Machine-learning estimates, not calculations

## 4H-SiC, pair made of a vanadium interstitial defect and a substitutional Ti impurity at the Si site
ML-HSE06 hybrid DFT results
binding energy (positive if they attract) (Ti_Si(-1) + vanadium_i(0) → Ti_Si–vanadium_i(-1)): 1.41 eV

## θ-Al2O3 in #12, C_i–Ga_Al center
ML-predicted HSE06 hybrid DFT results
remark: shallow levels aren't counted
transition level below conduction band (0/-1): 1.84 eV

## SnO2 in P42/mnm, Sr migration by the interstitial mechanism, rutile, charge +2
estimated HSE06 hybrid DFT results
migration barrier: 0.65 eV

## beta-Si3N4, O_i–V_N center
surrogate HSE06 hybrid DFT results
binding energy (positive if they attract) (between neutral defects): 3.62 eV

## AlLaO3 in #167, interstitial Zr (Zr_i) diffusion, rhombohedral, 4+ charge state
ML-HSE06 hybrid DFT results
migration barrier: 2.79 eV

## α-SnO, V_Sn–S_O center
estimated HSE06 hybrid DFT results
binding energy (positive if they attract) (between neutral defects): 1.48 eV

## ZrO2 in P21/c, Pt migration by the interstitial mechanism, monoclinic, charge +1
ML-predicted r2SCAN meta-GGA results
migration barrier: 2.78 eV

## m-HfO2, W_Hf–Mo_Hf center
estimated HSE06 hybrid DFT results
remark: shallow levels aren't counted
transition level above valence band (-1/-2): 5 eV

## MgO, Sn_Mg–N_O center
ML-HSE06 hybrid DFT results
binding energy (positive if they attract) (N_O(-1) + Sn_Mg(+2) → N_O–Sn_Mg(+1)): 2.1 eV

## low quartz (SiO2), F_i–Li_Si center
ML-predicted HSE06 hybrid DFT results
binding energy (positive if they attract) (Li_Si(+1) + F_i(0) → Li_Si–F_i(+1)): 1.93 eV

## alpha-quartz GeO2 in #152, Ga_Ge–As_Ge center
ML-HSE06 hybrid DFT results
binding energy (positive if they attract) (As_Ge(+1) + Ga_Ge(-1) → As_Ge–Ga_Ge(0)): 0.97 eV

## wurtzite AlN in P63mc, Mn on Al's site next to Zr on Al's site
surrogate HSE06 hybrid DFT results
binding energy (positive if they attract) (Mn_Al(-1) + Zr_Al(+1) → Mn_Al–Zr_Al(0)): 0.76 eV